Q: What does ML-HSE06 with spin–orbit coupling give for In0.75Al0.25P/GaP0.5Sb0.5 on Si0.125Ge0.875(001) (remark: this method failed a lab check)?
A: The valence band offset (In0.75Al0.25P relative to GaP0.5Sb0.5) is -0.88 eV.

Task: estimate the ML-HSE06 with spin–orbit coupling result for Mg0.1875Zn0.8125O/InN on ZnO(0001) (remark: this method failed a lab check).
Answer: valence band offset (Mg0.1875Zn0.8125O relative to InN) -0.84 eV

Q: What does ML-HSE06 with spin–orbit coupling give for Al0.8125Ga0.1875As0.1875Sb0.8125/In0.5625Al0.4375As on a (001) GaSb substrate (remark: this method failed a lab check)?
A: The valence band offset (Al0.8125Ga0.1875As0.1875Sb0.8125 relative to In0.5625Al0.4375As) is 0.28 eV.

Task: estimate the ML-HSE06 with spin–orbit coupling result for GaSb/In0.9375Al0.0625As on In0.4375Al0.5625P(110) (remark: this method failed a lab check).
Answer: valence band offset (GaSb relative to In0.9375Al0.0625As) 0.80 eV

Q: What does ML-HSE06 with spin–orbit coupling give for Al0.6875Ga0.3125As/In0.125Al0.875As on a (001) GaAs substrate (remark: this method failed a lab check)?
A: The valence band offset (Al0.6875Ga0.3125As relative to In0.125Al0.875As) is 0.05 eV.

Task: estimate the ML-HSE06 with spin–orbit coupling result for InAs0.75Sb0.25/Al0.4375Ga0.5625Sb on a (001) GaSb substrate (remark: this method failed a lab check).
Answer: valence band offset (InAs0.75Sb0.25 relative to Al0.4375Ga0.5625Sb) -0.13 eV

Q: What does ML-HSE06 with spin–orbit coupling give for AlAs0.75Sb0.25/Hg0.1875Zn0.8125S0.75Te0.25 on ZnSe0.9375Te0.0625(110) (remark: this method failed a lab check)?
A: The valence band offset (AlAs0.75Sb0.25 relative to Hg0.1875Zn0.8125S0.75Te0.25) is 0.72 eV.

Q: What does ML-HSE06 with spin–orbit coupling give for AlAs0.875P0.125/In0.0625Al0.25Ga0.6875As0.5P0.5 on a (001) InP substrate (remark: this method failed a lab check)?
A: The valence band offset (AlAs0.875P0.125 relative to In0.0625Al0.25Ga0.6875As0.5P0.5) is -0.33 eV.

Q: What does ML-HSE06 with spin–orbit coupling give for In0.3125Ga0.6875Sb/Al0.1875Ga0.8125Sb on a (001) GaSb substrate (remark: this method failed a lab check)?
A: The valence band offset (In0.3125Ga0.6875Sb relative to Al0.1875Ga0.8125Sb) is 0.19 eV.

Q: What does ML-HSE06 with spin–orbit coupling give for In0.25Ga0.75As/Ga0.3125Al0.6875As on a (001) InP substrate (remark: this method failed a lab check)?
A: The valence band offset (In0.25Ga0.75As relative to Ga0.3125Al0.6875As) is 0.30 eV.

Task: estimate the ML-HSE06 with spin–orbit coupling result for GaAs0.9375Sb0.0625/Si0.0625Ge0.9375 on a (110) GaAs substrate (remark: this method failed a lab check).
Answer: valence band offset (GaAs0.9375Sb0.0625 relative to Si0.0625Ge0.9375) -0.43 eV

Q: What does ML-HSE06 with spin–orbit coupling give for Hg0.125Cd0.875Te/Hg0.3125Mg0.6875S0.0625Se0.125Te0.8125 on a (110) MgSe0.1875Te0.8125 substrate (remark: this method failed a lab check)?
A: The valence band offset (Hg0.125Cd0.875Te relative to Hg0.3125Mg0.6875S0.0625Se0.125Te0.8125) is 0.54 eV.